ML estimates for known or invented materials (not calculations)

Task: estimate the ML-r2SCAN result for a VPt/CdSe (000-1) Schottky contact.
Answer: interface energy 0.9 J/m²

Q: What does an ML model of a learned potential give for a-As0.48Se0.42Ge0.1?
A: The density is 4.3 g/cm³.

Task: estimate the ML-r²SCAN+U result for C9H10CoO9 (space group P-1, No. 2).
Answer: shear modulus 14 GPa

Task: estimate the ML-r2SCAN result for Ba2TiS3F2 (space group Pnma, No. 62) (at 300 K).
Answer: isotopically pure lattice thermal conductivity 2.3 W/(m K)

Q: What does ML-RPBE give for Nb4Tl2C3(111) (space group F4132, No. 210)?
A: The adsorption energy of N by RPBE is -0.8 eV.

Task: estimate the ML-r²SCAN+rVV10 result for the Pd (111)/LaGaO3 (010) (orthorhombic perovskite type) interface (remark: this method failed a lab check).
Answer: work of separation 2.0 J/m²

Task: estimate the ML-r²SCAN with HSE06 band edges result for I on S's site in Y2OS2 (space group P21/c) (remark: further charges may be stable).
Answer: transition level above valence band (+1/0) 3.4 eV

Q: What does ML-r2SCAN give for La2TiRu (space group Imm2, No. 44)?
A: The estimated band gap is 0.0 eV.

Q: What does ML-r2SCAN give for MgIn7Ge4Se16(0001) (space group P-3m1, No. 164)?
A: The work function is 5.8 eV.

Task: estimate the ML-r2SCAN result for Zr18Mn3FeCu2 (space group Cm, No. 8).
Answer: plasma frequency 1.7 eV

Task: estimate the ML-r²SCAN+rVV10 result for lead-niobium amorphous alloy (75 at.% Pb and 25 at.% Nb, density 2.355 g/cm³) (remark: a learned potential made the glass).
Answer: formation energy 0.2 eV/atom

Task: estimate the ML-r2SCAN result for PbGe7O16 (space group Cmmm, No. 65).
Answer: shear modulus 126 GPa

Task: estimate the ML model of a learned potential result for a-Te0.44Se0.28As0.19Sb0.09.
Answer: density 5.2 g/cm³

Task: estimate the ML-r2SCAN result for an isolated Mn solute atom in chromium (Cr) (space group Im-3m, No. 229).
Answer: heat of solution from its element 0.3 eV

Task: estimate the ML-r2SCAN result for Cr6Si4Se17 (space group P-1, No. 2).
Answer: energy of formation -0.7 eV/atom

Q: What does ML-r²SCAN+rVV10 with HSE06 band edges give for monolayer MoSi2N4 on HfN(100) (remark: this method failed a lab check)?
A: The electron barrier is -0.1 eV.